Rough figures, taken from calculations and perturbed at random

Crystal & System & Theory & Binding energy (S(P)⁺ + Sn(In)⁺ ⇌ (S(P)–Sn(In))²⁺, > 0 is attractive) [eV] \\
\hline
indium(III) phosphide (InP) & S(P)–Sn(In) & approximate HSE06 hybrid DFT & -0.21 \\